Within ML-r2SCAN+rVV10 with HSE06 band edges, P63/mmc Ru(0001) on P41212 TeO2(101) (remark: this method failed a lab check) is found to have a ΦBn of 1.8 eV.

Within ML-r2SCAN+rVV10 with HSE06 band edges, the ScS(100)/tetragonal HfO2(101) interface, fit 2 (remark: this method failed a lab check) is found to have a ΦBn of 1.2 eV.

the Zr(10-11)/SiGe(110) interface was studied in ML-r2SCAN+rVV10 with HSE06 band edges (remark: this method failed a lab check), where its ΦBn equals 0.6 eV.

the Sn(110)/RbCaF3(110) interface was studied in ML-r2SCAN+rVV10 with HSE06 band edges (remark: this method failed a lab check), where its ΦBn equals 2.9 eV.